Estimated by a model fitted to DFT

At the ML-HSE06 level, the F_i-Na_i pair in alpha-quartz SiO2 shows a reaction energy gain for F_i(0) + Na_i(+1) → F_i–Na_i(+1) of 0.25 eV.

According to ML-estimated HSE06, Ga occupying one O site in the first coordination shell of one Sc atom in place of a host Al atom in α-Al2O3 has a binding energy (attraction positive) for Ga_O(0) + Sc_Al(0) → Ga_O–Sc_Al(0) of 0.55 eV.

According to ML-HSE06, interstitial Be next to interstitial Cl in wurtzite GaN has a binding energy, neutral complex from neutral partners of 2.23 eV.

According to ML-HSE06, the Nb_Ti-Y_Ti complex in tetragonal SrTiO3 has a reaction energy gain for Nb_Ti(+1) + Y_Ti(-1) → Nb_Ti–Y_Ti(0) of -0.11 eV.